# Surrogate-model predictions for real and hypothetical materials (not calculations)

[ML-r2SCAN with HSE06 band edges] CuHg2GaS4 (space group I-4), Cu-site Mn (Mn_{Cu}), in the growth that favours it most (remark: further charges may be stable): formation energy (EF = Eg/2) = -0.24 eV
[ML-r2SCAN with HSE06 band edges] CsLiLa2S4 (space group Cmcm), Cs vacancy, in the growth that favours it most (remark: further charges may be stable): formation energy (EF = Eg/2) = 0.69 eV
[ML-r2SCAN with HSE06 band edges] scheelite-type SrZnF4, F-site S (S_{F}), in the growth that favours it most (remark: further charges may be stable): formation energy (EF = Eg/2) = 2.32 eV
[ML-r2SCAN with HSE06 band edges] CdZn2S3 (space group Fdd2), Zn-site Ga (Ga_{Zn}), in the growth that favours it most (remark: further charges may be stable): formation energy (EF = Eg/2) = -0.39 eV
[ML-r2SCAN with HSE06 band edges] MgZrIrIn (space group F-43m), In-site Sn (Sn_{In}), in the growth that favours it most (remark: further charges may be stable): formation energy (EF = Eg/2) = 0.36 eV
[an ML model of the study of a defect (r2SCAN+rVV10, against HSE06's band edges)] SnClI (space group C2/m), As on Cl's site (remark: further charges may be stable): mid-gap defect formation energy in the most favourable chemical-potential limit = 0.83 eV
[ML-r2SCAN with HSE06 band edges] SnPu2O6 (space group P1), O-site F (F_{O}), in the growth that favours it most (remark: further charges may be stable): formation energy (EF = Eg/2) = -0.43 eV
[ML-r2SCAN with HSE06 band edges] SrWO4 (space group I41/a), O-site N (N_{O}), in the growth that favours it most (remark: further charges may be stable): formation energy (EF = Eg/2) = 2.06 eV